Estimates for ideal, clean interfaces

P6/mmm LaZn5(11-21) on Fm-3m TbTe(100) was studied in ML-r²SCAN+rVV10, where its interface separation energy equals 1.25 J m⁻².